Predictions of a model fitted to DFT for real and hypothetical materials:

Compound & Space group & Case & Method & Result \\
\hline
Li₇SbO₆ & R3, rhombohedral & at 300 K & ML-r²SCAN & frequency below which heat is carried (50%) 75.2 cm-1 \\
Hf₂W₂C₃ & C2/m, monoclinic & - & ML-r²SCAN & hydrostatic bulk modulus 253 GPa \\
Hf₂Mg₃Sc₁₀Al₉ & Immm, orthorhombic & - & ML-r²SCAN & interband ε2 (0.5 eV) 55 \\
Li₃VS₄ & I4̄2m, tetragonal & - & ML-r²SCAN & hole mass (along c) 1.83 m_e \\
ZnGeF₆ & R3̄m, rhombohedral & - & ML-r²SCAN+rVV10 & density 4.46 g/cm³ \\
SrCa₂F₇ & Cm, monoclinic & - & ML-r²SCAN & zero point energy 42.0 meV/atom \\
VW₄Se₁₀ & R3m, rhombohedral & - & ML-r²SCAN+rVV10 & vibrational free energy (50 K) 35.2 meV/atom \\
Ca₇Sb₃O₂ & I4/mmm, tetragonal & - & ML-r²SCAN+rVV10 & interband ε2 (3 eV) 5.94 \\
Na₃Th₂AgF₁₂ & P2₁, monoclinic & - & ML-r²SCAN & transverse sound speed 2.02 km/s \\
MgRh2B2 & I4/mmm & - & ML-r²SCAN & permittivity at 633 nm (ε2) 18.6 \\
ZnBe2S3 & Fdd2 & - & ML-r²SCAN shifted to the HSE06 gap with spin–orbit coupling & onset of direct absorption at 10 per μm 5.33 eV \\
Ba₃In₄O₉ & R32, rhombohedral & - & ML-r²SCAN & size of hydrostatic d 0.08 pC/N \\